Machine-learning estimates, not calculations

With estimated r2SCAN+rVV10, we obtain for fcc Ag(100)/rhombohedral CaCO$_{3}$(10$\bar{1}$4) (remark: this method failed a lab check: work of separation) an interfacial work of separation of 0.52 J/m2.
Calculations on P63/mmc Ti3AlC2(0001) on Pm-3m ScRh3(111) with estimated r2SCAN+rVV10 yield an interfacial work of separation of 4.67 J/m2.
Calculations on I4/mmm In(001) on I222 Ag2BaSnSe4(001) with estimated r2SCAN+rVV10 (remark: this method failed a lab check: work of separation) yield an interfacial work of separation of 0.48 J/m2.
Calculations on trigonal SiO$_{2}$(01$\bar{1}$1)/trigonal GaPO$_{4}$(10$\bar{1}$2) with estimated r2SCAN+rVV10 yield an interfacial work of separation of 1.94 J/m2.
With estimated r2SCAN+rVV10, we obtain for P63mc MoN(10-10) on Immm K2PtS2(011) (remark: this method failed a lab check: work of separation) an interfacial work of separation of 0.74 J/m2.
With estimated r2SCAN+rVV10, we obtain for cubic Y$_{2}$Ti$_{2}$O$_{7}$(110)/β-PbF$_{2}$(110) an interfacial work of separation of 0.71 J/m2.
Calculations on aragonite-type NdBO$_{3}$(100)/tetragonal LaCuOSe(101) with estimated r2SCAN+rVV10 yield an interfacial work of separation of 0.84 J/m2.
With estimated r2SCAN+rVV10, we obtain for L12 HfIr$_{3}$(100)/orthorhombic K$_{2}$Se$_{3}$(010) (remark: this method failed a lab check: work of separation) an interfacial work of separation of 2.84 J/m2.
With estimated r2SCAN+rVV10, we obtain for Ni(001) on TaN-ended TaN(11−21) (ε-TaN structure) (remark: this method has passed no lab check, and failed one on pairs that react) an interfacial work of separation of 3.47 J/m2.
With estimated r2SCAN+rVV10, we obtain for R-3m CuGaO2(01-12) on Cmme Pb2OClF(010) an interfacial work of separation of 0.64 J/m2.
Calculations on cubic ScS(100)/orthorhombic IrSi(011) with estimated r2SCAN+rVV10 yield an interfacial work of separation of 2.13 J/m2.
Calculations on bcc V(100)/tetragonal PdHg(111) with estimated r2SCAN+rVV10 yield an interfacial work of separation of 3.64 J/m2.
With estimated r2SCAN+rVV10, we obtain for tetragonal PdHg(101)/orthorhombic Ta$_{3}$N$_{5}$(001) (remark: this method failed a lab check: work of separation) an interfacial work of separation of 1.26 J/m2.
Calculations on hexagonal WC(10$\bar{1}$0)/β′-NbRu(111) with estimated r2SCAN+rVV10 yield an interfacial work of separation of 5.35 J/m2.
With estimated r2SCAN+rVV10, we obtain for the Ce(111)–BaO(001) interface (remark: this method failed a lab check: a work of adhesion's change between two substrates) an interfacial work of separation of 1.31 J/m2.
With estimated r2SCAN+rVV10, we obtain for R32 Ni3S2(10-11) on P63/mmc Ti2AlC(0001) an interfacial work of separation of 3.86 J/m2.
With estimated r2SCAN+rVV10, we obtain for cubic BaNbO$_{3}$(100)/cubic HfW$_{2}$(100) an interfacial work of separation of 2.91 J/m2.
Calculations on Pm-3m FeNi3(111) on I4/mmm In(101) with estimated r2SCAN+rVV10 yield an interfacial work of separation of 2.52 J/m2.
Calculations on P63/mmc Dy(0001) on P63/mmc Ho(10-11) with estimated r2SCAN+rVV10 yield an interfacial work of separation of 2.13 J/m2.
Calculations on Pm-3m YAg(100) on R-3m KLaO2(10-14) with estimated r2SCAN+rVV10 (remark: this method failed a lab check: work of separation) yield an interfacial work of separation of 1.47 J/m2.
With estimated r2SCAN+rVV10, we obtain for hexagonal Pd$_{2}$Si(10$\bar{1}$0)/hexagonal CrSb(10$\bar{1}$0) an interfacial work of separation of 2.11 J/m2.
With estimated r2SCAN+rVV10, we obtain for tetragonal TaO$_{2}$(100)/orthorhombic Nb$_{3}$B$_{4}$(001) an interfacial work of separation of 2.41 J/m2.
Calculations on orthorhombic TiSi(210)/fcc Th(100) with estimated r2SCAN+rVV10 yield an interfacial work of separation of 2.42 J/m2.
Calculations on hexagonal Nb$_{3}$Se$_{4}$(10$\bar{1}$0)/trigonal ZrTe$_{2}$(0001) with estimated r2SCAN+rVV10 yield an interfacial work of separation of 0.85 J/m2.
Calculations on α-Mg$_{3}$Sb$_{2}$(0001)/tetragonal BiOCl(001) with estimated r2SCAN+rVV10 yield an interfacial work of separation of 0.47 J/m2.
Calculations on hexagonal SrIn$_{2}$P$_{2}$(0001)/rhombohedral InSe(0001) with estimated r2SCAN+rVV10 yield an interfacial work of separation of 0.69 J/m2.
Calculations on B2 ErMg(110)/fcc Ag(111) with estimated r2SCAN+rVV10 yield an interfacial work of separation of 2.3 J/m2.
With estimated r2SCAN+rVV10, we obtain for orthorhombic Pd$_{3}$Te$_{2}$(010)/tetragonal Zn$_{3}$P$_{2}$(100) (remark: this method failed a lab check: work of separation) an interfacial work of separation of 1.48 J/m2.
Calculations on F-43m TbNiSb(110) on F-43m SiC(100) with estimated r2SCAN+rVV10 yield an interfacial work of separation of 3.47 J/m2.
With estimated r2SCAN+rVV10, we obtain for cubic TaC(100)/half-Heusler YPtSb(110) (remark: this method failed a lab check: work of separation) an interfacial work of separation of 1.59 J/m2.
With estimated r2SCAN+rVV10, we obtain for Fddd Ag2SO4(001) on Fm-3m Na2Te(111) an interfacial work of separation of 0.65 J/m2.
With estimated r2SCAN+rVV10, we obtain for cubic PtAl(110)/rock-salt HgPo(110) an interfacial work of separation of 1.91 J/m2.